Machine-learning estimates, not calculations

Formula & Method & Remark & Result \\
\hline
tetragonal VNi3 (101)/cubic Mg2Ge (110) & ML-predicted r²SCAN+rVV10 & this method failed a lab check: work of separation & work of interfacial separation 3.17 J/m² \\
rhombohedral Sr2NBr (10-14)/zircon-type CaCrO4 (100) & ML-predicted r²SCAN+rVV10 & - & work of interfacial separation 0.68 J/m² \\
hexagonal Pr (0001)/tetragonal Sr2TiO4 (001) & ML-predicted r²SCAN+rVV10 & this method failed a lab check: work of separation & work of interfacial separation 1.34 J/m² \\
Co(0001) on TiAl-ended Ti3AlC(001) (antiperovskite structure) & ML-predicted r²SCAN+rVV10 & this method has passed no lab check, and failed one on pairs that react & work of separation (WoS) 3.69 J/m² \\
Fm-3m Pt(100) on Cmcm Pd3Te2(021) & ML-predicted r²SCAN+rVV10 & - & work of interfacial separation 2.95 J/m² \\
Pnma NiSi(001) on Pm-3m BaMoO3(100) & ML-predicted r²SCAN+rVV10 & - & work of interfacial separation 2.03 J/m² \\
Pd(001) on NiSi(011) (MnP structure) & ML-predicted r²SCAN+rVV10 & this method has passed no lab check, and failed one on pairs that react & work of separation (WoS) 4.28 J/m² \\
Pm-3m VRh3(110) on Im-3m Ra(100) & ML-predicted r²SCAN+rVV10 & - & work of interfacial separation 2.54 J/m² \\
cubic Mg2Sn (111)/cubic ZrO2 (111) & ML-predicted r²SCAN+rVV10 & - & work of interfacial separation 0.82 J/m² \\
rhombohedral KDyS2 (0001)/rhombohedral RbLaSe2 (0001) & ML-predicted r²SCAN+rVV10 & - & work of interfacial separation 0.83 J/m² \\
hexagonal MgB2 (10-11)/orthorhombic FeAl6 (100) & ML-predicted r²SCAN+rVV10 & - & work of interfacial separation 2.28 J/m² \\
rock-salt NdS (100)/cubic NaF (100) & ML-predicted r²SCAN+rVV10 & this method failed a lab check: work of separation & work of interfacial separation 0.48 J/m² \\
tetragonal HfH2 (112)/fcc Au (100) & ML-predicted r²SCAN+rVV10 & - & work of interfacial separation 2.8 J/m² \\
Fm-3m CaF2(110) on Pm-3m K3OI(100) & ML-predicted r²SCAN+rVV10 & - & work of interfacial separation 0.92 J/m² \\
MAX-phase Zr2InN (0001)/cubic Li2Se (111) & ML-predicted r²SCAN+rVV10 & this method failed a lab check: work of separation & work of interfacial separation 0.8 J/m² \\
cubic ScAl3 (110)/hexagonal Be (10-11) & ML-predicted r²SCAN+rVV10 & - & work of interfacial separation 2.58 J/m² \\
rutile RuO2 (110)/orthorhombic BaPd (111) & ML-predicted r²SCAN+rVV10 & - & work of interfacial separation 2.39 J/m² \\
chalcopyrite ZnSnSb2 (101)/cubic BP (110) & ML-predicted r²SCAN+rVV10 & - & work of interfacial separation 1.07 J/m² \\
Nb (110)/Y2SiO5 (−111) (X2 oxyorthosilicate type) & ML-predicted r²SCAN+rVV10 & this method failed a lab check: a work of adhesion's change between two substrates & work of separation (WoS) 1.5 J/m² \\
R-3m PtTe(0001) on P4/nmm ThOS(001) & ML-predicted r²SCAN+rVV10 & this method failed a lab check: work of separation & work of interfacial separation 0.35 J/m² \\
cubic ScAl3 (111)/cubic Si (111) & ML-predicted r²SCAN+rVV10 & this method failed a lab check: work of separation & work of interfacial separation 2.39 J/m² \\
tetragonal SrGa4 (101)/tetragonal CoSn2 (101) & ML-predicted r²SCAN+rVV10 & - & work of interfacial separation 1.48 J/m² \\
P63/mmc Hf(10-11) on Pnma CaZrO3(100) & ML-predicted r²SCAN+rVV10 & this method failed a lab check: work of separation & work of interfacial separation 2.36 J/m² \\
trigonal Ti3O (0001)/B2 TiRe (110) & ML-predicted r²SCAN+rVV10 & - & work of interfacial separation 5.1 J/m² \\